Surrogate-model predictions

1. rhombohedral Bi(01-12)/delafossite PtCoO2(0001): ML-predicted r2SCAN+rVV10 work of separation W_sep 3.7 J/m2